## V3Ni on amorphous HfO2
ML-DFT-r2SCAN results
remark: a learned potential made the glass; this method failed a lab check
effective work function (EWF): 3.87 eV

## AuTc electrode on a-ZrO2
ML-DFT-r2SCAN results
remark: a learned potential made the glass; this method failed a lab check
effective work function (EWF): 4.52 eV